Formula	Method	Remark	φBn [eV]
CaSn3 on β-Ga2O3(001)	ML-r2SCAN with HSE06 band edges	this method failed a lab check	0.22
IrSn₂ on Si(111), with segregated Sn	ML-r2SCAN with HSE06 band edges	this method failed a lab check	0.64
HfRu on Si(100), with segregated P	ML-r2SCAN with HSE06 band edges	this method failed a lab check	0.36
TiRu on ZnO(10-10)	ML-r2SCAN with HSE06 band edges	this method failed a lab check	-0.18
Rh₂Si on In₂AsP(001)	ML-r2SCAN with HSE06 band edges	this method failed a lab check	0.03
V on GaN(0001̄)	ML-r2SCAN with HSE06 band edges	this method failed a lab check	0.65
Zr on Ge(110)	ML-r2SCAN with HSE06 band edges	this method failed a lab check	0.59
IrTe2 on AlGaN2(10-10)	ML-r2SCAN with HSE06 band edges	this method failed a lab check	2.26
ScAl₃ on Cd₂SeTe(110)	ML-r2SCAN with HSE06 band edges	this method failed a lab check	-0.23
Hf₂Cu on InGaAs₂(001)	ML-r2SCAN with HSE06 band edges	this method failed a lab check	-0.18
HfPt₃ on InAs(110)	ML-r2SCAN with HSE06 band edges	this method failed a lab check	-0.42
ScNiGa₂ on ZnO(0001̄)	ML-r2SCAN with HSE06 band edges	this method failed a lab check	-0.02
NbGa3 on Ga2AsSb(001)	ML-r2SCAN with HSE06 band edges	this method failed a lab check	0.15
Ti5Ge3 on diamond(110)	ML-r2SCAN with HSE06 band edges	this method failed a lab check	4.35
VP on Ge(110)	ML-r2SCAN with HSE06 band edges	this method failed a lab check	0.59
Cr3Ge on InGaAs2(001)	ML-r2SCAN with HSE06 band edges	this method failed a lab check	-0.01
TiSi on SiGe(100)	ML-r2SCAN with HSE06 band edges	this method failed a lab check	0.62
V₃Si on AlGaN₂(0001)	ML-r2SCAN with HSE06 band edges	this method failed a lab check	0.87
ScNi₂ on Si(111)	ML-r2SCAN with HSE06 band edges	this method failed a lab check	0.38
HfOs on Si(100)	ML-r2SCAN with HSE06 band edges	this method failed a lab check	0.29
GdSi₂ on Ge(110)	ML-r2SCAN with HSE06 band edges	this method failed a lab check; 4f levels left out	0.61
YAu on InAlP₂(001)	ML-r2SCAN with HSE06 band edges	this method failed a lab check	0.77
Sr₅Ge₃ on Ge(100)	ML-r2SCAN with HSE06 band edges	this method failed a lab check	0.50
Pd3Sn on Si(110)	ML-r2SCAN with HSE06 band edges	this method failed a lab check	0.58